Surrogate-model predictions:

ML-DFT-r2SCAN run on TiZn2In (P4/mmm, tetragonal) finished: Poisson's ratio σ = 0.238
ML-DFT-r2SCAN run on Li7Sn2 (P-3m1, trigonal) finished: Poisson's ratio σ = 0.166
ML-r2SCAN+rVV10 run on BaSrSSe (P42/m, tetragonal) finished: Poisson's ratio σ = 0.255
ML-DFT-r2SCAN run on Ca3Gd2ZnRu2O12 (C2/m, monoclinic) finished: Poisson's ratio σ = 0.301
ML-r2SCAN+rVV10 run on H12WC10O4 (P21, monoclinic) finished: Poisson's ratio σ = 0.285
ML-DFT-r2SCAN run on Ta4GeC2Sb (P-6m2, hexagonal) finished: Poisson's ratio σ = 0.285
ML-DFT-r2SCAN run on Zr2WN4 (P21) finished: Poisson's ratio σ = 0.264
ML-DFT-r2SCAN run on Co8O (Fm-3m) finished: Poisson's ratio σ = 0.319
ML-DFT-r2SCAN run on BaTi(PO4)2 (C2/c, monoclinic) finished: Poisson's ratio σ = 0.229
ML-DFT-r2SCAN run on Hf3VC4 (Cmmm) finished: Poisson's ratio σ = 0.194
ML-DFT-r2SCAN run on Rb4Cd2Ge2Se7S (Cm, monoclinic) finished: Poisson's ratio σ = 0.297
ML-DFT-r2SCAN run on Y2CuPd3Ga4 (P-4m2, tetragonal) finished: Poisson's ratio σ = 0.420
ML-DFT-r2SCAN run on SrLa6In5Co21Au2 (R-3m, rhombohedral) finished: Poisson's ratio σ = 0.361
ML-DFT-r2SCAN run on LiAl2V2SiS8 (P-3m1, trigonal) finished: Poisson's ratio σ = 0.250
ML-DFT-r2SCAN run on SrCaHg2F8 (I-4, tetragonal) finished: Poisson's ratio σ = 0.372
ML-DFT-r2SCAN run on Ca3Al4Sn2 (P-62m, hexagonal) finished: Poisson's ratio σ = 0.250
ML-DFT-r2SCAN run on La4HSn3 (Pmm2) finished: Poisson's ratio σ = 0.269
ML-r2SCAN+rVV10 run on La8P3Se4F (R-3m, rhombohedral) finished: Poisson's ratio σ = 0.271
ML-r2SCAN+rVV10 run on Ba4SrS5 (Immm, orthorhombic) finished: Poisson's ratio σ = 0.257
ML-r2SCAN+rVV10 run on Ta2PtSe7 (C2/m, monoclinic) finished: Poisson's ratio σ = 0.263
ML-r2SCAN+rVV10 run on arsenic(V) sulfide (C2/m, monoclinic) finished: Poisson's ratio σ = 0.269
ML-DFT-r2SCAN run on α-PbO2-type magnesium fluoride finished: Poisson's ratio σ = 0.281
ML-r2SCAN+rVV10 run on Y8GeAs3Te3 (R-3m, rhombohedral) finished: Poisson's ratio σ = 0.237
ML-DFT-r2SCAN run on NaLi3SnO4 (I41/a) finished: Poisson's ratio σ = 0.290